Neural-network predictions for known or invented materials (not simulated directly).

YAuGe [P-62m] | ML-r2SCAN | interband ε2 (0.5 eV): 18.7
Y3Pd2PtIn3 [P-62m] | ML-r2SCAN | interband ε2 (0.5 eV): 45.2